# Learned estimates of DFT results for real and hypothetical materials (not first-principles results)

## Bi5Pd2Ge3Mo5O30 [P312]
ML-r²SCAN+rVV10 results
estimated VBM–CBM gap: 0.38 eV

## non-crystalline Al24.9La10.4Mg10O38.3N16.4
ML-r²SCAN with HSE06's shift results
remark: a learned potential made the glass; this method failed a lab check
estimated E<sub>g</sub> (Tauc): 4.14 eV

## tetragonal ScVO<sub>4</sub>(101) on a rhombohedral RbHoS<sub>2</sub>(0001) substrate
ML-r²SCAN+rVV10 with HSE06 band edges results
remark: 4f levels left out
valence band offset E<sub>v</sub>(ScVO<sub>4</sub>) − E<sub>v</sub>(RbHoS<sub>2</sub>): -3.18 eV

## Ti<sub>4</sub>Fe<sub>3</sub>Ru<sub>3</sub>O<sub>18</sub> [P2<sub>1</sub>]
ML-r²SCAN+U results
hole effective mass: 8.6 m_e

## a-ZrO<sub>2</sub>/crystalline Hf<sub>3</sub>NbC<sub>4</sub> interface
ML-r²SCAN results
remark: a learned potential made the glass; this method failed a lab check
effective work function of the metal on the dielectric: 4.08 eV

## amorphous Fe<sub>26</sub>Co<sub>52</sub>Ta<sub>13</sub>B<sub>9</sub> alloy
ML-r²SCAN results
remark: a learned potential made the glass
mass density (ρ): 10.02 g/cm³

## Ba<sub>2</sub>SrIrO<sub>6</sub> [C2/m], (001) face, from the bulk band edges
ML-r²SCAN results
ionization potential (IP): 2.36 eV

## monolayer SnS2 on Mo(100)
ML-r²SCAN+rVV10 results
W<sub>ad</sub> (unrelaxed): 7.91 J/m2